Estimates from a network trained on simulations for real and hypothetical materials (not first-principles results)

tetragonal yttrium fluorosulfide [P4/nmm] by ML-r²SCAN => r2SCAN band gap before spin-orbit correction 1.71 eV